# Properties predicted by machine learning for real and hypothetical materials (not first-principles results)

With ML-r2SCAN+rVV10, we obtain for GeS2(001) [P21/c] covered by MnPt(110) [P4/mmm] (remark: this method failed a lab check) an interfacial work of separation of 1.31 J m-2. Calculations on FeGa3(001) [P42/mnm] covered by RuO2(100) [P42/mnm] with ML-r2SCAN+rVV10 (remark: this method failed a lab check) yield an interfacial work of separation of 2.52 J m-2. Calculations on Rh(100) [Fm-3m] covered by NaN3(01-12) [R-3m], fit 2 with ML-r2SCAN+rVV10 (remark: this method failed a lab check) yield an interfacial work of separation of 1.00 J m-2. Calculations on Cu3Al(100) [Pmmn] covered by Ag3Sn(100) [Pmmn] with ML-r2SCAN+rVV10 (remark: this method failed a lab check) yield an interfacial work of separation of 2.23 J m-2.